{"compound": "crystalline NbPd on amorphous HfO2", "method": "ML-r²SCAN", "remark": "a learned potential made the glass; this method failed a lab check", "effective work function (EWF) [eV]": 4.1}
{"compound": "crystalline AlN electrode on a-ZrO2, with 4.5 interfacial O atoms per nm²", "method": "ML-r²SCAN", "remark": "a learned potential made the glass; this method failed a lab check", "effective work function (EWF) [eV]": 4.0}
{"compound": "crystalline TaZrN2 on amorphous SiO2", "method": "ML-r²SCAN", "remark": "a learned potential made the glass; this method failed a lab check", "effective work function (EWF) [eV]": 4.4}
{"compound": "LaSb electrode on a-ZrO2", "method": "ML-r²SCAN", "remark": "a learned potential made the glass; this method failed a lab check", "effective work function (EWF) [eV]": 3.6}
{"compound": "Sb3Ti electrode on a-ZrO2", "method": "ML-r²SCAN", "remark": "a learned potential made the glass; this method failed a lab check", "effective work function (EWF) [eV]": 4.3}
{"compound": "largely disordered Zr3Pt electrode on a-HfO2", "method": "ML-r²SCAN", "remark": "a learned potential made the glass; this method failed a lab check", "effective work function (EWF) [eV]": 3.6}
{"compound": "crystalline NbAlN2 electrode on a-HfSiO4", "method": "ML-r²SCAN", "remark": "a learned potential made the glass; this method failed a lab check", "effective work function (EWF) [eV]": 4.3}
{"compound": "Ta3Al electrode on a-ZrO2", "method": "ML-r²SCAN", "remark": "a learned potential made the glass; this method failed a lab check", "effective work function (EWF) [eV]": 3.9}
{"compound": "BaZr electrode on a-HfO2, with 7 interfacial O atoms per nm²", "method": "ML-r²SCAN", "remark": "a learned potential made the glass; this method failed a lab check", "effective work function (EWF) [eV]": 3.3}
{"compound": "crystalline Ta3Nb on amorphous HfO2", "method": "ML-r²SCAN", "remark": "a learned potential made the glass; this method failed a lab check", "effective work function (EWF) [eV]": 3.8}
{"compound": "BeTi on amorphous Al2O3", "method": "ML-r²SCAN", "remark": "a learned potential made the glass; this method failed a lab check", "effective work function (EWF) [eV]": 3.7}
{"compound": "crystalline Ni3W electrode on a-Al2O3, with 2 interfacial O atoms per nm²", "method": "ML-r²SCAN", "remark": "a learned potential made the glass; this method failed a lab check", "effective work function (EWF) [eV]": 4.7}
{"compound": "crystalline NbZrC2 electrode on a-ZrO2, with 4.5 interfacial O atoms per nm²", "method": "ML-r²SCAN", "remark": "a learned potential made the glass; this method failed a lab check", "effective work function (EWF) [eV]": 3.6}
{"compound": "Cu3Bi electrode on a-Al2O3", "method": "ML-r²SCAN", "remark": "a learned potential made the glass; this method failed a lab check", "effective work function (EWF) [eV]": 4.2}
{"compound": "largely disordered CuHf electrode on a-HfO2", "method": "ML-r²SCAN", "remark": "a learned potential made the glass; this method failed a lab check", "effective work function (EWF) [eV]": 3.6}
{"compound": "AuW electrode on a-ZrO2", "method": "ML-r²SCAN", "remark": "a learned potential made the glass; this method failed a lab check", "effective work function (EWF) [eV]": 4.4}
{"compound": "Mg3Sr electrode on a-SiO2", "method": "ML-r²SCAN", "remark": "a learned potential made the glass; this method failed a lab check", "effective work function (EWF) [eV]": 3.0}
{"compound": "crystalline IrTa on amorphous HfSiO4 with 2 O/nm² between them", "method": "ML-r²SCAN", "remark": "a learned potential made the glass; this method failed a lab check", "effective work function (EWF) [eV]": 4.7}
{"compound": "Ga3Ba electrode on a-HfO2", "method": "ML-r²SCAN", "remark": "a learned potential made the glass; this method failed a lab check", "effective work function (EWF) [eV]": 3.3}
{"compound": "crystalline TaTiN2 electrode on a-HfSiO4, with 7 interfacial O atoms per nm²", "method": "ML-r²SCAN", "remark": "a learned potential made the glass; this method failed a lab check", "effective work function (EWF) [eV]": 5.6}
{"compound": "Ta3Zr electrode on a-HfO2, with 2 interfacial O atoms per nm²", "method": "ML-r²SCAN", "remark": "a learned potential made the glass; this method failed a lab check", "effective work function (EWF) [eV]": 3.7}
{"compound": "crystalline RuZn electrode on a-Al2O3", "method": "ML-r²SCAN", "remark": "a learned potential made the glass; this method failed a lab check", "effective work function (EWF) [eV]": 4.6}
{"compound": "PbTa on amorphous ZrO2", "method": "ML-r²SCAN", "remark": "a learned potential made the glass; this method failed a lab check", "effective work function (EWF) [eV]": 4.2}
{"compound": "LaSr on amorphous HfSiO4", "method": "ML-r²SCAN", "remark": "a learned potential made the glass; this method failed a lab check", "effective work function (EWF) [eV]": 3.6}
{"compound": "Hf3Ir electrode on a-ZrO2", "method": "ML-r²SCAN", "remark": "a learned potential made the glass; this method failed a lab check", "effective work function (EWF) [eV]": 3.7}
{"compound": "W3Ca on amorphous HfO2", "method": "ML-r²SCAN", "remark": "a learned potential made the glass; this method failed a lab check", "effective work function (EWF) [eV]": 3.3}
{"compound": "crystalline Mo3Ag electrode on a-Al2O3", "method": "ML-r²SCAN", "remark": "a learned potential made the glass; this method failed a lab check", "effective work function (EWF) [eV]": 4.2}
{"compound": "largely disordered RuCr electrode on a-Al2O3", "method": "ML-r²SCAN", "remark": "a learned potential made the glass; this method failed a lab check", "effective work function (EWF) [eV]": 4.4}
{"compound": "Pt3Mo electrode on a-ZrO2, with 2 interfacial O atoms per nm²", "method": "ML-r²SCAN", "remark": "a learned potential made the glass; this method failed a lab check", "effective work function (EWF) [eV]": 4.9}
{"compound": "Ru3Cu electrode on a-HfO2", "method": "ML-r²SCAN", "remark": "a learned potential made the glass; this method failed a lab check", "effective work function (EWF) [eV]": 4.3}
{"compound": "PbTl electrode on a-HfSiO4", "method": "ML-r²SCAN", "remark": "a learned potential made the glass; this method failed a lab check", "effective work function (EWF) [eV]": 4.1}
{"compound": "Re3Lu electrode on a-Al2O3", "method": "ML-r²SCAN", "remark": "a learned potential made the glass; this method failed a lab check", "effective work function (EWF) [eV]": 3.5}